A fitted model's guesses for materials that may not exist (not first-principles results):

amorphous Ag0.5Te0.28Se0.22 was studied in ML-r2SCAN+rVV10 (remark: a learned potential made the glass), where its formation energy equals -0.02 eV/atom.
Within ML-r2SCAN meta-GGA, the (0001) intermetallic NaSc3Tl4Pb surface (space group P6/mmm) is found to have a work function of 2.89 eV.